Ge7Pd4Sr3 [C2/m] | ML-r2SCAN | predicted energy band gap 0.00 eV
Ba2GaTe5Y [Cmc21], Si on the Ga site, defect formation energy minimized over growth conditions | ML-r2SCAN+rVV10 with HSE06 band edges (remark: further charges may be stable) | ΔHf (EF = E_VBM + Eg/2) 0.46 eV